# Predictions of a model fitted to DFT for materials that may not exist (not calculations)

- nickel zinc germanide Ni₉Zn₂Ge (space group P4/mmm): ML-DFT-r2SCAN plasma frequency 3.95 eV
- Be₁₅Zn₁₅Ag₂Pd₃Rh₅Au₅ (space group Fm-3m): ML-DFT-r2SCAN plasma frequency 4.60 eV
- Mg₂V₁₂Ni₃Sb₂Pd₃ (space group P6₃/mmc): ML-DFT-r2SCAN plasma frequency 1.70 eV
- calcium yttrium germanide Ca₅YGe₆ (space group P222₁): ML-DFT-r2SCAN plasma frequency 1.84 eV